Surrogate-model predictions

* alpha-gallium(III) nitride, defect pair of a substitutional Cd impurity at the Ga site and a Cr interstitial defect (Cd_{Ga}–Cr_{i}): ML-estimated HSE06 binding energy for Fermi energy at the conduction band edge (positive means attraction) 0.51 eV
* 4H-silicon carbide, defect pair of antisite C on the Si sublattice and a substitutional Zn impurity at the C site (C_{Si}–Zn_{C}): ML-estimated HSE06 (remark: shallow levels aren't counted) transition level ε(2−/−) measured from the VBM 2.14 eV
* monoclinic hafnia, defect pair of a substitutional Be impurity at the Hf site and a N interstitial defect (Be_{Hf}–N_{i}): ML-estimated HSE06 binding energy for Be_{Hf} (q = -1) + N_{i} (q = +2) → (Be_{Hf}–N_{i}) (q = +1) (positive means attraction) 3.72 eV
* cubic diamond (carbon), defect pair of a substitutional Ge impurity and a Cu interstitial defect (Ge_{C}–Cu_{i}): ML-predicted HSE06 (remark: shallow levels aren't counted) transition level ε(0/+) measured down from the CBM 1.97 eV
* calcium fluoride (CaF2) (space group Fm-3m), defect pair of a substitutional Al impurity at the Ca site and a substitutional P impurity at the F site (Al_{Ca}–P_{F}): surrogate HSE06 (remark: shallow levels aren't counted) transition level ε(0/+) measured from the VBM 4.51 eV
* monoclinic zirconium dioxide (space group P21/c), defect pair of a substitutional Si impurity at the O site and a substitutional W impurity at the Zr site (Si_{O}–W_{Zr}): ML-predicted HSE06 (remark: shallow levels aren't counted) transition level ε(3−/2−) measured from the VBM 5.08 eV
* h-boron nitride, defect pair of a substitutional W impurity at the B site and a Be interstitial defect (W_{B}–Be_{i}): surrogate HSE06 binding energy for W_{B} (q = 0) + Be_{i} (q = 0) → (W_{B}–Be_{i}) (q = 0) (positive means attraction) 1.83 eV
* bixbyite indium(III) oxide (space group Ia-3), defect pair of a substitutional Br impurity at the O site and a Be interstitial defect (Br_{O}–Be_{i}): ML-predicted HSE06 binding energy for Fermi level at the host's own trapped hole's level (positive means attraction) -1.16 eV
* zinc blende boron arsenide, diffusion of interstitial N, q=+3: ML-predicted r2SCAN migration barrier 1.55 eV
* wurtzite aluminum nitride (space group P63mc), defect pair of a substitutional In impurity at the Al site and a substitutional Zn impurity at the Al site (In_{Al}–Zn_{Al}): ML-estimated HSE06 binding energy for In_{Al} (q = 0) + Zn_{Al} (q = -1) → (In_{Al}–Zn_{Al}) (q = -1) (positive means attraction) -0.02 eV
* zinc blende gallium(III) arsenide (space group F-43m), defect pair of a substitutional Hf impurity at the Ga site and a Li interstitial defect (Hf_{Ga}–Li_{i}): ML-estimated HSE06 binding energy for Hf_{Ga} (q = +1) + Li_{i} (q = +1) → (Hf_{Ga}–Li_{i}) (q = +2) (positive means attraction) -0.26 eV
* IGZO (InGaZnO4) (space group P2/m), defect pair of a substitutional Sn impurity at the Ga site and a H interstitial defect (Sn_{Ga}–H_{i}), an ordered alloy: estimated HSE06 binding energy for Sn_{Ga} (q = +1) + H_{i} (q = +1) → (Sn_{Ga}–H_{i}) (q = +2) (positive means attraction) -0.36 eV
* anatase titania, diffusion of interstitial Si, q=0: ML-estimated r2SCAN migration barrier 1.27 eV
* zircon-type hafnium orthosilicate, defect pair of antisite Si on the Hf sublattice and a substitutional Sn impurity at the Si site (Si_{Hf}–Sn_{Si}): surrogate HSE06 binding energy for Fermi energy at mid-gap (positive means attraction) 0.72 eV
* diamond cubic silicon, defect pair of a substitutional In impurity and a substitutional K impurity (In_{Si}–K_{Si}): ML-predicted HSE06 (remark: shallow levels aren't counted) transition level ε(+/2+) measured from the VBM 0.15 eV
* GaP (space group F-43m), Sb migration by the interstitial mechanism, zinc-blende, charge +2: ML-predicted r2SCAN migration barrier 1.31 eV